Estimated by a model fitted to DFT

Pm3̄m NdHg(100) on a F4̄3m GaSb(100) substrate
functional: ML-predicted r2SCAN+rVV10
remark: this method failed a lab check: work of separation
work of separation per unit area: 2.54 J m⁻²